| Crystal | Symmetry | Functional | Spin polarisation at Fermi level [%] |
|---|---|---|---|
| cubic MnAuIrAl | No. 216 | ML-DFT-r2SCAN | -2 |
| orthorhombic Co4Ni5Zn | No. 65 | ML-DFT-r2SCAN | -57 |